Estimates, from a fitted model

For each compound: ML-estimated bandgap [electron volts]; ML-estimated average atomic volume [Å³]; ML-estimated highest zone-centre phonon frequency [meV]; ML-estimated bulk modulus K [gigapascals]
Yb2Se0.3S2.7 (R-3m, #166) = 2.15 23 36.3 75
In0.96Bi1.04Se3 = 0.93 27 24.7 37.9
Sc2Gd3Bi3O12 (Ia-3d, #230) = 3.06 14.7 88.2 108
Eu3Cr13InO24 = 1.88 10.7 87.2 189
RbSrN = 1.00 26 46.8 34.1
Na4Zr3S15 = 2.34 22 59.2 32.7
Zn0.65Hg3.35Te4 = 0.14 33 21.5 44.1
Cd0.48Ge0.52S = 2.04 22 40.8 42.0
Sb2O1.31S1.69 = 2.07 21 70.7 27.7
Ba3Se4 = 1.75 33 24.7 35.7
SnY2PtS5 = 1.36 22 46.0 77
EuSbO4 = 3.71 13.0 93.2 152
CeBrO = 3.09 21 50.4 53
Ta3SCl7 = 1.45 22 61.4 35.8
Rb0.98Li0.02ScSe2O6 (Pnma) = 5.21 16.4 107 33.0
Rb2HgSe2 = 2.63 36 25.1 17.8
Bi3AlFeS7 (P63) = 0.77 23 51.3 44.7
Mo0.9W0.1Te2 = 0.85 25 36.1 37.7
La8Bi2S15 = 1.66 25 39.7 67
BaO0.2S1.8 = 2.42 28 77.2 42.5
Gd3.6Sc0.4S6 = 2.16 22 43.0 84
Ba5Mn4Ag3Sb7 = 0.44 30 24.6 41.7
Na6Sn2Se2.1O4.9 (C2/c, #15) = 2.57 18.3 74.3 40.0
Sc3Si6N11 = 4.11 10.8 133 194
BaAg0.31Cu0.69SbSe3 = 1.44 28 28.4 35.0
ZrAu6S5Cl = 1.59 22 49.0 48.3
Cu4NbGaO8 = 2.06 11.4 98.0 128
Cu2Si0.8Sn0.2S3 = 1.96 18.3 68.1 84
K3Tb2Br9 = 4.67 34 24.6 15.6
TeH3CBr3 (P2_1/c, #14) = 2.63 21 318 9.1
Mn1.8Zn1.2O4 (I4_1/amd, #141) = 2.03 10.7 82.4 192
NbAg3Te0.48S3.52 = 2.19 26 52.4 26.2